Estimates only: a machine-learned model predicted what each named method would give, and no value below is a calculation or measurement. Some random noise has been added.

Question: For one Re atom in place of a host Si atom next to the Pd-on-Si substitution in SiGe (F-43m), what is the neutral-pair binding energy in ML-estimated HSE06? Answer: 0.6 eV.
ML-estimated HSE06 | the Y_Ge substitutional defect and the Fe-on-Ge substitution on neighbouring sites in SiGe | binding energy (drop in energy from two distant neutral defects to one neutral pair) | about 1.30 eV
The ML-estimated HSE06 value of the pair binding energy for the Ba-on-Si substitution in the first coordination shell of an extra vanadium atom between lattice sites in SiGe, ordered as zinc blende (the real alloy is random) (remark: all defects neutral) is 2.2 eV.
Evaluating the complex binding energy (sum of the two neutral formation energies minus that of the neutral pair) for the 1NN complex of an empty Ge lattice site with substitutional Br on the Si site in SiGe with ML-estimated HSE06 gives about 2.7 eV.
With exchange and correlation described by ML-estimated HSE06, the complex binding energy (sum of the two neutral formation energies minus that of the neutral pair) for substitutional O on the Si site and Hf at an interstitial site side by side in SiGe, ordered as zinc blende (the real alloy is random) is 3.34 eV.
In the ML-estimated HSE06 description of a complex of one Se atom in place of a host Si atom and an extra F atom between lattice sites at nearest-neighbour separation in Si (Fd-3m), the neutral-state binding energy is 2.0 eV.
In ML-estimated HSE06, the defect-pair binding energy associated with the Zn_i defect and one vanadium atom in an interstitial position side by side in Si (remark: all defects neutral) is 1.2 eV.
Method: ML-estimated HSE06; property: pair binding energy; structure: substitutional O on the Si site and an extra vanadium atom between lattice sites side by side in SiGe, ordered as zinc blende (the real alloy is random) (remark: all defects neutral); value: 3.0 eV.
According to ML-estimated HSE06, the pair binding energy for SiGe containing Ta at an interstitial site and substitutional Ga on the Si site as nearest neighbours (remark: all defects neutral) equals about 1.3 eV.
For Ga substituting for Si paired with substitutional N on the Ge site at nearest-neighbour distance in SiGe, ordered as zinc blende (the real alloy is random) (remark: all defects neutral), the pair binding energy expected from ML-estimated HSE06 is 1.73 eV.
